Estimated by a model fitted to DFT

## HfO2 (Pca21), Ti on Hf's site next to interstitial vanadium (V, which isn't a vacancy)
ML-predicted HSE06 hybrid DFT results
remark: shallow levels aren't counted
(4-/3-) charge transition level above the VBM: 5.86 eV

## 4H-SiC, I occupying one C site and one S atom in place of a host C atom on neighbouring sites
ML-HSE06 results
remark: shallow levels aren't counted
+3/+2 charge-state transition energy above the VBM: 1.89 eV

## θ-Al2O3 (C2/m), Sb_Al-V_Al pair
ML-estimated HSE06 results
remark: shallow levels aren't counted
position of the +2/+1 level above the VBM: 0.21 eV

## α-quartz SiO2, Cd at a site normally held by Si with Be on the Si sublattice as its nearest neighbour
estimated HSE06 results
remark: shallow levels aren't counted
+1/0 level, VBM-referenced: 0.59 eV

## wurtzite GaN (P63mc), C occupying one N site paired with Hf on the Ga sublattice at nearest-neighbour distance
estimated HSE06 results
remark: shallow levels aren't counted
position of the +1/0 level above the VBM: 0.32 eV

## SiGe, ordered as zinc blende (the real alloy is random), Cu_i defect immediately neighbouring the As-on-Si substitution
ML-predicted HSE06 results
remark: shallow levels aren't counted
energy of the +2/0 transition above the valence band top: 0.59 eV

## monoclinic ZrO2, In atom occupying a Zr site next to substitutional Ti on the Zr sublattice
estimated HSE06 results
remark: shallow levels aren't counted
-1/-2 level, VBM-referenced: 3.98 eV

## HfZrO4 (Pc), interstitial Zr atom and Mg occupying one Hf site on neighbouring sites, an ordered alloy
ML-estimated HSE06 results
remark: shallow levels aren't counted
-3/-4 level, VBM-referenced: 5.52 eV

## zircon, ZrSiO4, nearest-neighbour configuration of Ni at a site normally held by Si and the Zr monovacancy
ML-predicted HSE06 results
remark: shallow levels aren't counted
ε(-5/-6) − E_V: 3.94 eV

## wurtzite AlN, Mn occupying one Al site with substitutional Zn on the Al site as its nearest neighbour
surrogate HSE06 results
remark: shallow levels aren't counted
location of ε(0/-1) above the valence band edge: 1.85 eV

## bulk hexagonal BN, Co_i-Co_i pair
ML-HSE06 results
remark: shallow levels aren't counted
transition level above valence band (0/-1): 5.34 eV

## diamond cubic Si (Fd-3m), nearest-neighbor pair of a Si_i interstitial and an extra, interstitial beryllium atom
ML-estimated HSE06 results
remark: shallow levels aren't counted
transition level above valence band (+2/+1): 0.36 eV

## zinc-blende ZnSe (F-43m), nearest-neighbor pair of substitutional Si on the Se sublattice and Ga on the Se site
surrogate HSE06 results
remark: shallow levels aren't counted
ε(+1/0) referenced to the valence band edge: 0.83 eV

## cassiterite (SnO2), single Cl interstitial and a vacant O site side by side
surrogate HSE06 results
remark: shallow levels aren't counted
+3/+1 level relative to the VBM: 1.74 eV

## hexagonal La2O3, Nb_La-Na_i pair
ML-predicted HSE06 results
remark: shallow levels aren't counted
location of ε(+3/+2) above the valence band edge: 3.59 eV

## rhombohedral LaAlO3 (R-3c), interstitial Al atom as a nearest neighbour of Cd substituting for La
surrogate HSE06 results
remark: shallow levels aren't counted
ε(+2/0) − E_V: 4.5 eV